amorphous Co–B–N (47 at.% Co, 23 at.% B and 30 at.% N) was studied in ML-r2SCAN (remark: a learned potential made the glass), where its mass density equals 6.4 g/cm3.